Surrogate-model predictions

Calculations on cubic Rb2Te (110) covered by tetragonal GeO2 (110) with ML-r²SCAN+rVV10 yield a work of separation of 0.69 J m⁻².

Calculations on trigonal HfS2 (0001) covered by tetragonal CuAu (101) with ML-r²SCAN+rVV10 (remark: this method failed a lab check: work of separation) yield a work of separation of 0.66 J m⁻².